A machine-learned model estimated all of the following values to approximate the stated functional; they are not calculations or measurements. Some random noise has been added.

Next is substitutional Sb at the junction of Re and SiGe(110) (remark: an idealized interface), where ML-predicted r2SCAN puts the segregation energy (energy change on moving the dopant from inside the semiconductor to its most stable interface site) at -1.1 eV.
The ML-predicted r2SCAN data give the interface segregation energy (referenced to the dopant inside the semiconductor, negative if the best interface site attracts it) for the HfSn/SiGe(110) heterointerface hosting the Li interstitial (remark: an idealized interface) as -0.4 eV.
In the ML-predicted HSE06 description of the nearest-neighbour configuration of one In atom in place of a host Ge atom and Cl at an interstitial site in germanium, the binding energy (cost of moving the two defects far apart, all species neutral) is about 0.79 eV.
The value we adopt for the ML-predicted HSE06 pair binding energy (neutral charge states, negative if unbound) of a single Al vacancy and a single Mo atom replacing Al in adjacent positions in the rhombohedral LaAlO3 lattice is about 2.0 eV.
Using ML-predicted HSE06, we find that the defect-pair binding energy for a single Sn atom replacing Ge paired with Ag occupying one Ge site at nearest-neighbour distance in SiGe (F-43m) (remark: all defects neutral) is about 0.3 eV.
Note that the ML-predicted r2SCAN+rVV10 relaxed interfacial work of separation for the TiN(001)/rutile-type TiO2(100) interface with 7.4e14 atoms/cm² of B (remark: this method failed a lab check: a work of adhesion's change between two substrates) is 1.2 J/m2.
Checked the ML-predicted r2SCAN segregation energy (final minus initial energy as the dopant leaves the semiconductor interior for the best interface site) for Cd on Si(110) with Ge occupying one Si site at the interface (remark: an idealized interface) and got -0.2 eV.
Our ML-predicted r2SCAN estimate of the best-site segregation energy (interface minus semiconductor interior) for vanadium at an interstitial site at the buried interface of amorphous In0.9P0.1O1.6-covered Si(001) (remark: an idealized interface; a learned potential made the glass) is -3.20 eV.
Within the ML-predicted HSE06 approximation, the neutral binding energy (referenced to the two isolated neutral defects, positive if pairing is favoured) for a pair of adjacent defects in MoS2 (P63/mmc) comprising an interstitial H atom and the Al_i defect takes the value 1.2 eV.
The association energy (energy released on pairing, with all species neutral) for Mo at an interstitial site with the Pt_i defect as its nearest neighbour in Ge (Fd-3m), according to ML-predicted HSE06, is 1.1 eV.
The short answer is that the ML-predicted HSE06 binding energy of the added interstitial for a vacancy with three Te on neighbouring lattice sites in silicon with an interstitial Ag atom attached (remark: all defects neutral) is about 2.3 eV.
In the ML-predicted r2SCAN description of S occupying one Si site at the interface that Si(001) forms with TiNi2Ga (relaxed from COD 1522461) (remark: an idealized interface), the minimum segregation energy (interface minus semiconductor interior, at the most favourable site) is about -1.99 eV.
In this work, the neutral-state binding energy for the Hf-on-Si substitution immediately neighbouring substitutional Cr on the Si site in 4H-SiC at the ML-predicted HSE06 level is 0.44 eV.
We consider a vacant site bordered by one S and one B in substitutional positions in Ge, for which the ML-predicted HSE06 full dissociation energy (cost of separating the cluster into a vacancy and individual dopants, all neutral) is 2.0 eV.
Using ML-predicted HSE06, we find that the association energy (energy released on pairing, with all species neutral) for SiGe (F-43m) containing Zn substituting for Ge and a single Fe interstitial as nearest neighbours is 1.61 eV.
If ML-predicted HSE06 is used for the Al interstitial held at a cluster of two N substituted next to a vacancy in Ge (Fd-3m) (remark: all defects neutral), the resulting incremental interstitial binding energy is 4.85 eV.
For a system consisting of Ta(110) on tetragonal zirconia-type HfO2(101) with C at 1/3 monolayer coverage trapped beneath the film (remark: this method failed a lab check: a work of adhesion's change between two substrates), the ML-predicted r2SCAN+rVV10 relaxed work of separation (cost per unit area of detaching the film, with the impurity on the more favourable face) is 1.65 J/m².
We consider the Zn(0001)/V-ended A15-type V3Si(111) boundary decorated with O at an areal density of 5.3 nm^-2 (remark: not checked against measurements), for which the ML-predicted r2SCAN relaxed film-substrate work of separation is 1.3 J/m².
